Values estimated by a neural network for possibly hypothetical materials (not first-principles results)

formula & symmetry & theory & mh* along c [m_0] \\
\hline
CsLiNpSe₃ & Cmcm & ML-r²SCAN+rVV10 & 2.14 \\
Rb₂Hg(SeO₃)₂ & R-3m & ML-r²SCAN & 17.1 \\
ordered Rb₀.₇₅K₀.₂₅F & Cmmm & ML-r²SCAN+rVV10 & 4.0 \\
Cu2Si4Ag2Se7O7 & P21 & ML-r²SCAN+U & 3.4 \\
Na5ScZn3C2N10 & P-4 & ML-r²SCAN & 3.6 \\
Ce₂₁YTc₃I₃Br₃₆ & R-3 & ML-r²SCAN+rVV10 & 14.9 \\
Cs₂RbBi₃F₁₂ & R-3m & ML-r²SCAN & 4.8 \\
GaOF & P2₁/m & ML-r²SCAN & 3.2 \\
CaSc₂O₄ & C2/c & ML-r²SCAN & 2.25 \\
MgSbSiF₉ & R3c & ML-r²SCAN+rVV10 & 6.7 \\
BaPdF5 & C2/c & ML-r²SCAN & 0.226 \\
Na₂BiCsBr₆ & R3 & ML-r²SCAN+rVV10 & 10.1 \\
TlAgBiCl₆ & C2 & ML-r²SCAN+rVV10 & 2.74 \\
RbMgIF₂ & P4/mmm & ML-r²SCAN+rVV10 & 5.6 \\
CaGa₄Se₇ & C2 & ML-r²SCAN+rVV10 & 1.33 \\
La2PdMoO8 & I-4 & ML-r²SCAN & 11.5 \\